Estimates from a network trained on simulations for known or invented materials (not simulated directly)

[ML-r²SCAN] YRh3Si (I4mm): imaginary part of the interband dielectric function at 5 eV = 6.6
[ML-r²SCAN] Ti3ScZn4 (P4/mmm): imaginary part of the interband dielectric function at 5 eV = 6.9
[ML-r²SCAN] Mg3Mo2Al18 (Imm2): imaginary part of the interband dielectric function at 5 eV = 6.8
[ML-r²SCAN] Mg2CuGa (P21/m): imaginary part of the interband dielectric function at 5 eV = 3.2
[ML-r²SCAN] BaCaAg (P63/mmc): imaginary part of the interband dielectric function at 5 eV = 2.7
[ML-r²SCAN] NiRhPtAl (I-4m2): imaginary part of the interband dielectric function at 5 eV = 6.0
[ML-r²SCAN] Mg4Al5Au24 (Pmma): imaginary part of the interband dielectric function at 5 eV = 4.6
[ML-r²SCAN] V4Mo3Pt (P4/mmm): imaginary part of the interband dielectric function at 5 eV = 13